Estimates, from a fitted model

ML-estimated formation enthalpy [eV per atom]
MnO3Pt, -1.3
niobium germanide Nb3.36Ge0.64, -0.22
CoAsH3O5, -1.3
dysprosium europium oxide DyEuO3, -3.7
CsP3, -0.38
Cs0.8Rb0.2F, -2.9
LiAl5S8, -1.4
thulium oxide Tm5O7 [#12], -3.9